compound & theory & remark & Schottky barrier Φn [eV] \\
\hline
AlAs(001) contacted by MoNi4 & ML-r2SCAN with HSE06 band edges & this method failed a lab check & 0.98 \\